formula  space group  system  theory  valence band maximum below the vacuum level [eV]
monoclinic SnO (10-1)  C2/c  from the bulk band edges  ML-DFT-HSE06  5.17
monoclinic Ca<sub>2</sub>LaMoO<sub>6</sub> (010)  P2<sub>1</sub>/c  from the bulk band edges  ML-r2SCAN+U  4.17
orthorhombic Ge<sub>2</sub>TeS<sub>6</sub> (010)  C222<sub>1</sub>  from the bulk band edges  ML-r2SCAN+rVV10  6.28
monoclinic YVO<sub>4</sub> (011)  P2<sub>1</sub>/c  from the bulk band edges  ML-DFT-r2SCAN  8.02